Estimated by a model fitted to DFT

| Compound | Functional | Remark | Work of separation W_sep [J/m²] |
|---|---|---|---|
| SnSe(010) [Cmcm] deposited on orthorhombic InI(010) | ML-estimated r2SCAN+rVV10 | - | 0.4 |
| L12 NbIr3(100) deposited on orthorhombic FeB(210) | ML-estimated r2SCAN+rVV10 | - | 5.41 |
| cubic YZn(110) deposited on hcp Os(0001) | ML-estimated r2SCAN+rVV10 | - | 3.91 |
| P6/mmm MgB2(10-11) on P4/mmm CuAu(001) | ML-estimated r2SCAN+rVV10 | - | 3.13 |
| Ru(0001)/Ta3N5(011) interface | ML-estimated r2SCAN+rVV10 | this method failed its lab check | 2.14 |
| Mg(0001)/MgGa2O4(001) interface | ML-estimated r2SCAN+rVV10 | this method failed a lab check: a work of adhesion's change between two substrates | 0.74 |
| stannite Ag2ZnSnS4(110) deposited on tetragonal Sr2ZnN2(110) | ML-estimated r2SCAN+rVV10 | - | 0.95 |
| tetragonal Ti5Si4(101) deposited on cubic RbCl(110) | ML-estimated r2SCAN+rVV10 | this method failed a lab check: work of separation | 0.51 |
| η′-Cu6Sn5(001) deposited on tetragonal Mo2B(101) | ML-estimated r2SCAN+rVV10 | - | 3.48 |
| Im-3m Ta(110) on Pnma CaH2(001) | ML-estimated r2SCAN+rVV10 | this method failed a lab check: work of separation | 1.63 |
| hexagonal MoC(10-10) deposited on orthorhombic Ag2SO4(111) | ML-estimated r2SCAN+rVV10 | this method failed a lab check: work of separation | 1.35 |
| α-Al(111) deposited on cubic Rb2S(111) | ML-estimated r2SCAN+rVV10 | this method failed a lab check: work of separation | 0.27 |
| I4/mcm Ir3Si(110) on I4/mmm Dy2O2Te(102) | ML-estimated r2SCAN+rVV10 | this method failed a lab check: work of separation | 2 |
| cubic TmAu(110) deposited on 1T-PtTe2(0001) | ML-estimated r2SCAN+rVV10 | - | 1.67 |
| C15 NdMg2(111) deposited on trigonal TiS2(0001) | ML-estimated r2SCAN+rVV10 | this method failed a lab check: work of separation | 2.45 |
| Fm-3m Ir2P(111) on I-42d CuGaSe2(110) | ML-estimated r2SCAN+rVV10 | this method failed a lab check: work of separation | 1.65 |
| β-Mo2N(100) deposited on hexagonal TaB2(10-11) | ML-estimated r2SCAN+rVV10 | - | 3.1 |
| Cr(110)/OsO2(110) interface | ML-estimated r2SCAN+rVV10 | this method has passed no lab check, and failed one on pairs that react | 3.97 |
| hexagonal Mg(0001) deposited on rhombohedral Sr3P2O8(01-12) | ML-estimated r2SCAN+rVV10 | this method failed a lab check: work of separation | 0.75 |
| cubic LaN(100) deposited on tetragonal ZrO2(100) | ML-estimated r2SCAN+rVV10 | - | 1.15 |
| Pm-3m LaPd3(110) on R-3m CuAlO2(01-12) | ML-estimated r2SCAN+rVV10 | this method failed a lab check: work of separation | 1.67 |
| rhombohedral MgAl2Se4(0001) deposited on orthorhombic InVO4(010) | ML-estimated r2SCAN+rVV10 | - | 0.3 |
| Ru(0001)/NbSi2(0001) interface | ML-estimated r2SCAN+rVV10 | this method has passed no lab check, and failed one on pairs that react | 4.84 |
| Pm-3m CoGa(111) on Pm-3m AuZn(111) | ML-estimated r2SCAN+rVV10 | - | 3.21 |